Machine-learning estimates for known or invented materials (not calculations)

formula, space group, case, theory, remark, result
Cs5Rb5Ca2Mg3I20, P21/m, -, ML-r2SCAN+rVV10, -, CBM effective mass 0.44 m0
Mo(110)/β-NaFeO2-type LiGaO2(010) stack, -, -, ML-r2SCAN+rVV10, this method failed a lab check, interfacial cleavage energy 2.11 J/m^2
FeMgCr4S8, F-43m, -, ML-r2SCAN, without LO-TO splitting, maximum zone-center phonon frequency (no LO-TO splitting) 384 cm-1
Ta12NbVW4, Amm2, -, ML-r2SCAN, -, ΔHf -0.03 eV/atom
a-Ti0.9Zr0.1O1.71N0.19 on a GaN substrate, -, -, ML-r2SCAN with hybrid band edges, a learned potential made the glass; this method failed a lab check, electron barrier height 0.42 eV
Cu2ZnGeS4, Pmn21, N on S's site, ML-DD-RSH-CAM, further charges may be stable, (0/-1) level relative to the valence band maximum 1.34 eV
InSnTe3, P-31m, -, ML-r2SCAN+rVV10, -, CBM effective mass 0.28 m0
IrY2, I4/mcm, -, ML-r2SCAN, -, average linear thermal expansion coefficient at 300 K 11.1 ×10⁻⁶ K⁻¹
a-Co2Ta2O7 on a 4H-SiC substrate, -, -, ML-r2SCAN with hybrid band edges, a learned potential made the glass; this method failed a lab check, electron barrier height 0.43 eV
Ca2ZrO4, P-62m, -, ML-r2SCAN, -, ion-clamped dielectric constant (r²SCAN) 3.95
Ti5Nb, Pmmm, (011) surface, ML-r2SCAN, -, ΔE_ads(CO) at the r²SCAN level -3.75 eV
Ni4TaAl3(112) slab, I4/mcm, -, ML-r2SCAN, -, surface formation energy 2.12 J/m^2
amorphous Se0.58Ge0.24Si0.18, -, -, an ML model of a learned potential, -, specific mass 3.86 g/cc
calcium metagermanate (CaGeO3), Pnma, (101) surface plane, ML-r2SCAN, -, ionization energy 6.05 eV
Mg(10-11) on a CuScS2(11-20) substrate, -, -, ML-r2SCAN+rVV10 with HSE06 band edges, this method failed a lab check, Ec − EF at the interface 0.46 eV
K0.5Na0.5Ta0.75Nb0.25O3/BaSnO3 on K0.5Ag0.5SbO3(001), -, -, an ML model of a dielectric-dependent hybrid + SOC, this method failed a lab check, barrier height for holes going from K0.5Na0.5Ta0.75Nb0.25O3 to BaSnO3 0.39 eV
H36C19SN8O5, P1, -, ML-r2SCAN+rVV10, -, CBM effective mass 10.0 m0
zirconium(IV) oxide (ZrO2), P2_1/c, Cl_O center, ML-HSE06, further charges may be stable, (+1/0) level relative to the valence band maximum 4.91 eV
"amorphous silicon magnesium oxynitride (Mg/(Si+Mg) = 0.08, N/(N+O) = 0.07)", -, -, ML-HSE06, a learned potential made the glass, predicted bandgap with tail states 5.26 eV
Cd3BeO4, Pbcm, -, ML-r2SCAN+rVV10, -, predicted bandgap energy 0.67 eV
Li2SrCr2Se5, P1, (111) surface, an ML model of the study of adsorption in HSE06 (starting from r2SCAN's structures), -, HSE06 adsorption energy of CO -0.61 eV
CdZnO (12.5% Cd)/GaN on GaN(0001), -, -, ML-HSE06 + SOC, this method failed a lab check, barrier height for holes going from Cd0.125Zn0.875O to GaN 0.18 eV
Ba2B4Se13, P2_1/c, I_Se center, ML-HSE06, further charges may be stable, (+1/0) level relative to the valence band maximum 0.87 eV
NaSi2O4, Pnma, -, ML-HSE06, -, predicted bandgap energy 4.00 eV